crystal, symmetry, functional, linear pressure coefficient of Eg [meV/GPa]
BiAlTeO₆, "P3̄1c, No. 163", ML-r²SCAN, 7